Compound & Space group & Case & Method & Remark & Result \\
\hline
BaPdTl₃ & I4mm, No. 107 & - & ML-r²SCAN & without LO-TO splitting & maximum zone-center phonon frequency (no LO-TO splitting) 132 cm⁻¹ \\
CaZnSe₂ & I-42d, No. 122 & (101) surface, from the bulk band edges & ML-HSE06 & - & ionization potential 5.84 eV \\
C₆H₄CuCl₆O₂ & P2₁/m, No. 11 & - & ML-HSE06 & - & estimated bandgap energy 3.33 eV \\
RaV₂ZnO₇ & I4cm, No. 108 & - & ML-r²SCAN & without LO-TO splitting & maximum zone-center phonon frequency (no LO-TO splitting) 972 cm⁻¹ \\
Ga₂₇As₂₆N & P1, No. 1 & (111) surface & ML-r²SCAN & - & ionization potential 5.23 eV \\
Ca8Bi5Te & I-4 & - & ML-r2SCAN+rVV10 & - & plasma frequency ω_p 1.62 eV \\
non-crystalline (Ta₂O₅)₀.₅₅₆(La₂O₃)₀.₁₅₄(HfO₂)₀.₂₀₅(SiO₂)₀.₀₈₅ & - & - & ML-r2SCAN+rVV10 & a learned potential made the glass & density (d) 7.42 g/cm^3 \\
Pd₃Se₂ & R32, No. 155 & neutral V_Pd defect, Pd-rich & ML-r²SCAN & - & defect formation enthalpy ΔH_f 0.90 eV \\
TiPd3Al2 & P-3m1 & (21-31) surface & an ML model of the study of adsorption in HSE06+D4 (starting from r2SCAN's structures) & - & hydrogen adsorption energy E_ads at the HSE06-D4 level -0.65 eV \\
ZnO (0001) contacted by Ti₃AlC₂ & - & - & ML-r2SCAN with HSE06 band edges & this method failed a lab check & electron injection barrier -0.52 eV \\
amorphous Al57Mg30P13 oxide & - & - & ML-r2SCAN+rVV10 & a learned potential made the glass & formation energy per atom (E_form) -3.06 eV/atom \\
KBiO4 & P21/c & - & ML-r²SCAN & - & shear modulus 16.3 GPa \\
non-crystalline (HfO₂)₀.₇₀₁(La₂O₃)₀.₂₆(Bi₂O₃)₀.₀₃₉ & - & - & ML-r²SCAN & a learned potential made the glass & DC dielectric constant 22.5 \\
Hf dissolved in W at 750 K & - & - & ML-r²SCAN & - & ΔG_seg (bulk → GB) -0.63 eV \\
Si₁₋ₓGeₓ (x = 0.78125)/Si₁₋ₓGeₓ (x = 0.125) heterojunction on Si₀.₅Ge₀.₅(110) & - & - & ML-HSE06 with spin–orbit coupling & this method failed a lab check & VBO (Si₀.₂₁₈₇₅Ge₀.₇₈₁₂₅ relative to Si₀.₈₇₅Ge₀.₁₂₅) 0.51 eV \\
Li₂Al₃AsS₄ & I-4m2, No. 119 & - & ML-r2SCAN, over all directions & - & electron band mass 0.44 m0 \\
Cs₂Te₂O & Pnma, No. 62 & (201) surface & ML-r2SCAN+rVV10 & - & ionization potential 3.74 eV \\
GeSi₃ & P-43n, No. 218 & (111) surface, from the bulk band edges & ML-HSE06 & - & ionization potential 5.22 eV \\
TaCo₆Be & Fm-3m, No. 225 & (111) surface & ML-r²SCAN & - & surface energy 2.34 J/m² \\
Te₂SO₇ (010) deposited on CaAgP (10-10) & - & - & ML-r2SCAN+rVV10 with HSE06 band edges & - & VBO (Te₂SO₇ relative to CaAgP) -4.28 eV \\
Pt₃Sn (111) contact to 1L HfS₂ & - & - & ML-r2SCAN+rVV10 with HSE06 band edges & this method failed a lab check & electron injection barrier 0.44 eV \\
In₅N₇ & C2/m, No. 12 & neutral V_In defect, In-rich & ML-r2SCAN+rVV10 & - & defect formation enthalpy ΔH_f 2.05 eV \\
V2Ta3W & P-1 & (10-3) surface & ML-r²SCAN & - & electron work function 4.77 eV \\
KCl (100) deposited on Ag₂SiS₃ (001) & - & - & ML-r2SCAN+rVV10 with HSE06 band edges & - & VBO (KCl relative to Ag₂SiS₃) -1.97 eV \\
Al (110) on top of Ag₂SO₄ (011), lattice match 2 & - & - & ML-r2SCAN+rVV10 with HSE06 band edges & this method failed a lab check & electron injection barrier 0.64 eV \\
non-crystalline Ge₂₄Si₂₂Se₅₄ (at.%) & - & - & ML-r2SCAN with HSE06's shift & a learned potential made the glass; this method failed a lab check & estimated Tauc optical gap 1.44 eV \\
Si₁₈H₁₄ClF₃O₂ & P1, No. 1 & - & ML-r2SCAN+rVV10 & - & estimated bandgap energy 2.25 eV \\
Y₆ThSiGe₂Te₅ & P1, No. 1 & - & ML-HSE06 & - & estimated bandgap energy 0.00 eV \\
interface between K (110) and HfSi (111) & - & - & ML-r2SCAN+rVV10 & this method failed a lab check & W_sep 0.92 J/m² \\
TaON (111) deposited on Na₃AgO₂ (001) & - & - & ML-r2SCAN+rVV10 with HSE06 band edges & - & VBO (TaON relative to Na₃AgO₂) -1.88 eV \\
Ca₃O(CO₄) & I4/mcm, No. 140 & - & ML-r²SCAN & without LO-TO splitting & maximum zone-center phonon frequency (no LO-TO splitting) 1526 cm⁻¹ \\
AlCu₂Ge₂ & I4/mmm, No. 139 & - & ML-r2SCAN, quasi-harmonic to first order & - & direction-averaged linear expansion coefficient α_L(300 K) computed with the r2SCAN functional 17.7 10⁻⁶/K \\